Estimated by a model fitted to DFT

With ML-HSE06, we obtain for the C_Zr-Fe_Zr complex in monoclinic ZrO2 [P21/c] a binding energy of the pair in charge state 0 of 0.54 eV.
Calculations on the 1NN complex of one Zn atom in place of a host C atom with Al substituting for C in diamond (C) with surrogate HSE06 (remark: shallow levels aren't counted) yield a -1/-2 charge-state transition energy above the VBM of 4.88 eV.
With estimated HSE06, we obtain for the B_Si-La_Si pair in zinc-blende SiGe (an ordered alloy) a reaction energy gain for B_Si(-1) + La_Si(+1) → B_Si–La_Si(0) of 0.68 eV.
With ML-predicted HSE06, we obtain for interstitial As atoms, q = 0 in GaP [F-43m] (zinc-blende) a migration barrier of 0.61 eV.